Estimates, from a fitted model

compound | ML-estimated bulk modulus [GPa]
NiGa₂Se₄: 39
In₂BeS₄ (I-4, #82): 50
Ce₂O₂SnN₂ (P-3m1, #164): 130
PdMnF₆: 25
Pt₄Ho: 200
V2As3: 120
Al2(FeGe)3: 130
Ni₉Lu₂Cs₂As₆S₂₈: 37
Tl₁.₉Cd₀.₁Mn₂O₇: 200
BaCuAsF: 63
Mn₂Hf₂Y₄GeSe₁₄: 55
SnSm₃BrO₆: 110
La₀.₂Dy₀.₈: 38
NaMnSn0.85Si0.15O4: 110
NiN₆: 23
Ti₃Lu₃HO₁₁: 180
CrKTe₂: 36
LiSi2BiO6: 70
Si₀.₉₄P₀.₀₆: 90
Bi₁₂Zr₄Ce: 67
NaEuP₄Ru₄: 90
ZrTa₂: 140
InSiP₃: 72
Ti₂AlS: 120